Surrogate-model predictions

cubic Y2O3, Ni-H pair (Ni_{i}–H_{i}) by surrogate HSE06 hybrid DFT (remark: shallow levels aren't counted) → (1+/0) charge transition level above the VBM 3.41 eV
wurtzite GaN, Ni-Y pair (Ni_{i}–Y_{Ga}) by ML-HSE06 hybrid DFT (remark: shallow levels aren't counted) → (1+/0) charge transition level below the CBM 1.33 eV
MgO in Fm-3m, Re migration by the vacancy mechanism, rock-salt, on Mg's site, paired with a vacancy of Mg, charge -2 by surrogate r2SCAN meta-GGA → migration barrier 2.74 eV
baddeleyite (ZrO2), H-Zn pair (H_{i}–Zn_{Zr}) by ML-HSE06 hybrid DFT (remark: shallow levels aren't counted) → (1-/3-) charge transition level above the VBM 4.59 eV
diamond-cubic Ge, C-Hf pair (C_{i}–Hf_{Ge}) by ML-estimated HSE06 hybrid DFT (remark: shallow levels aren't counted) → (0/1-) charge transition level above the VBM 0.67 eV
wurtzite AlN in #186, Sc-La pair (Sc_{Al}–La_{Al}) by surrogate HSE06 hybrid DFT (remark: shallow levels aren't counted) → (2+/1+) charge transition level above the VBM 0.08 eV
theta-Al2O3 in C2/m, Ca on Al's site next to interstitial N by estimated HSE06 hybrid DFT (remark: shallow levels aren't counted) → (2+/1+) charge transition level above the VBM 0.37 eV
4H-SiC, Pd-P pair (Pd_{Si}–P_{Si}) by ML-HSE06 hybrid DFT (remark: shallow levels aren't counted) → (1+/0) charge transition level above the VBM 0.72 eV
2H-WSe2, K-Al pair (K_{i}–Al_{W}) by ML-HSE06 hybrid DFT → pair binding energy for Al_{W}′′ + K_{i}^{•} ⇌ (Al_{W}–K_{i})′ (energy cost of separating the pair) 0.92 eV
diamond cubic Si, Fe-Sn pair (Fe_{i}–Sn_{Si}) by estimated HSE06 hybrid DFT → pair binding energy for Sn_{Si}^{×} + Fe_{i}^{×} ⇌ (Sn_{Si}–Fe_{i})^{×} (energy cost of separating the pair) -0.01 eV
α-quartz SiO2, F-Ba pair (F_{O}–Ba_{Si}) by ML-HSE06 hybrid DFT (remark: shallow levels aren't counted) → (1+/0) charge transition level above the VBM 1.56 eV
C in Fd-3m, Cl on C's site next to interstitial K by ML-predicted HSE06 hybrid DFT → pair binding energy for neutral pair from neutral constituents (energy cost of separating the pair) 3.64 eV